Calculated results with some random noise added

formula; symmetry; system; method; remark; result
α-Al2O3; -; complex of a C_Al substitution and Ti replacing an Al atom; approximate HSE06; C_Al–Ti_Al(-1) has rearranged away from the named sites; energy gain upon C_Al(-1) + Ti_Al(0) → C_Al–Ti_Al(-1) 0.94 eV
B4 ZnO; -; nearest-neighbour configuration of a single Zn vacancy and the Li_Zn substitutional defect; approximate HSE06; "a level of Li_Zn(0) may be missing; Li_Zn probably holds its hole too weakly here"; binding energy (positive if they attract) (between neutral defects) 0.83 eV
monoclinic ZrO2; P21/c; Sc at a Zr site beside Sc replacing a Zr atom; approximate HSE06; -; binding energy with the Fermi level at mid-gap 0.4 eV
alpha-quartz SiO2; -; N_O-Li_i pair; approximate HSE06; "the host may rearrange around N_O–Li_i(-2); some electrons of N_O–Li_i(-2) may be the host's own; the host may rearrange around Li_i(-1)"; binding energy (positive if they attract) (N_O(-1) + Li_i(-1) → N_O–Li_i(-2)) 0.25 eV
Hf0.5Zr0.5O2 in hafnia's polar orthorhombic form, with Hf and Zr in alternate (001) planes; -; single Al atom replacing Hf next to Sc occupying one Hf site; approximate HSE06; the host may rearrange around Al_Hf–Sc_Hf(0); charge-conserving binding energy for Al_Hf(0) + Sc_Hf(0) → Al_Hf–Sc_Hf(0) 1.46 eV
2H-MoS2; P63/mmc; N_S-Ta_Mo complex; approximate HSE06; -; binding energy in the neutral charge state 0.55 eV
rutile GeO2; P42/mnm; nearest-neighbor pair of N at an O site and a Ga atom occupying a Ge site; approximate HSE06; "Ga_Ge–N_O(+4) may not be converged; N_O(+5) can rearrange into a lower defect; N_O(+5) may not be converged; the host may rearrange around N_O(+5)"; binding energy (positive if they attract) (Fermi level at the valence band's top) 3.42 eV
zinc-blende ZnSe; F-43m; nearest-neighbor pair of N at a Se site and Cl at a Se site; approximate HSE06; -; binding energy of the complex formed via Cl_Se(+1) + N_Se(-1) → Cl_Se–N_Se(0) -0.1 eV
monoclinic HfO2; -; Nb on Hf's site next to Sc on Hf's site; approximate HSE06; -; complex binding energy, Nb_Hf(-1) + Sc_Hf(-1) → Nb_Hf–Sc_Hf(-2) -0.02 eV
diamond cubic Si; Fd-3m; extra H atom between lattice sites with the Te_Si substitutional defect as its nearest neighbour; approximate HSE06; -; binding energy (positive if they attract) (Te_Si(+2) + H_i(-1) → Te_Si–H_i(+1)) 2.11 eV
rock-salt MgO; -; vacant O site beside an Al_Mg substitution; approximate HSE06; -; binding energy for Al_Mg(+1) + v_O(+1) → Al_Mg–v_O(+2) -0.8 eV
zinc-blende GaAs; F-43m; Zn at a Ga site beside Be on the Ga site; approximate HSE06; -; binding energy with the Fermi level at mid-gap -0.33 eV